Q: What does ML-r2SCAN+rVV10 with HSE06 band edges give for orthorhombic LaOS(110) with a cubic Mo(110) overlayer (remark: this method failed a lab check)?
A: The electron barrier is 1.72 eV.

Q: What does ML-r2SCANh give for Cd2InNbO6 [Fm-3m] (remark: without LO-TO splitting)?
A: The highest zone-center phonon is 830 cm-1.